Surrogate-model predictions

According to surrogate r²SCAN+rVV10, a film of FeNi(100) (P4/mmm) on CoPt(001) (P4/mmm) has a separation work of 4.8 J m⁻².

At the surrogate r²SCAN+rVV10 level, F-43m ZnTe(110) on C2/m BaBiO3(010) shows a separation work of 0.9 J m⁻².

According to surrogate r²SCAN+rVV10, a film of V6Si5(110) (Ibam) on Pt2Ge3(100) (Pnma) has a separation work of 3.1 J m⁻².

At the surrogate r²SCAN+rVV10 level, a film of Ag3Sn(100) (Pmmn) on VFeSb(110) (F-43m) (remark: this method failed a lab check: work of separation) shows a separation work of 2.2 J m⁻².

At the surrogate r²SCAN+rVV10 level, a film of Nb(100) (Im-3m) on Ni2In3(01-11) (P-3m1) shows a separation work of 3.1 J m⁻².

According to surrogate r²SCAN+rVV10, Co(0001) bonded to CuAl2-type Ta2B(101) (remark: this method has passed no lab check, and failed one on pairs that react) has an ideal work of separation (W_sep) of 4.5 J m⁻².

At the surrogate r²SCAN+rVV10 level, a film of WO3(001) (P4/nmm) on Bi2GeO5(110) (Cmc21) shows a separation work of 0.3 J m⁻².

At the surrogate r²SCAN+rVV10 level, a film of HoRh(111) (Pm-3m) on RuGa2(001) (Fddd) (remark: this method failed a lab check: work of separation) shows a separation work of 3.5 J m⁻².